Estimates from a network trained on simulations for materials that may not exist (not first-principles results).

Q: What does ML-r²SCAN+rVV10 give for the (001) surface of SbAsSe4 in C2?
A: The ionization energy is 5.48 eV.

Q: What does ML-HSE06, on the structure from r²SCAN+U give for CaY2CoO6 in P21/c?
A: The high-frequency dielectric constant (HSE06) is 4.85.

Q: What does an ML model of a learned potential give for melt-quenched amorphous arsenic-antimony-tellurium-selenium (31 at.% As, 16 at.% Sb, 12 at.% Te and 41 at.% Se)?
A: The density is 4.82 g/cm3.

Q: What does ML-r²SCAN+rVV10 with HSE06 band edges give for 1L-WSe₂ contacted by TaN(110) (remark: this method failed a lab check)?
A: The Schottky barrier Φn is 0.54 eV.

Q: What does ML-r2SCAN give for MgNiSnO4 in P4122 (remark: without LO-TO splitting)?
A: The highest optical phonon frequency at Γ is 671 cm^-1.

Q: What does ML-LDA give for Ir₃SnO(130) surface in Cmcm?
A: The work function Φ is 5.10 eV.

Q: What does ML-r²SCAN+U on a learned potential's paths give for O diffusing interstitially in GdSnO₃ in Pnma (ion charge: -2, path: the easiest)?
A: The activation barrier for hopping is 0.74 eV.

Task: estimate the ML-r²SCAN+rVV10 with HSE06 band edges result for the orthorhombic GdAlO₃(001)/rhombohedral RbTbS₂(10-14) interface (remark: 4f levels left out).
Answer: valence band lineup (GdAlO₃ measured from RbTbS₂) -1.74 eV

Q: What does ML-r²SCAN+rVV10 give for CsKNa₂F₄ in P2/m?
A: The effective mass of a hole (m*h) is 4.9 mₑ.

Task: estimate the ML-r2SCAN result for Cr₃Zn(20-25) surface in R-3m.
Answer: γ_surf 2.09 J m-2

Task: estimate the ML-r2SCAN result for the (0001) surface of BaY2O in R-3m.
Answer: work function Φ 2.69 eV

Task: estimate the ML-r²SCAN+rVV10 with HSE06 band edges result for antifluorite Rh₂P(111) on rhombohedral ZnCO₃(10-14) (remark: this method failed a lab check).
Answer: Schottky barrier Φn 2.55 eV